C7H12O10SSr in Cc | ML-r2SCAN+rVV10 | hole effective mass: 10.3 m0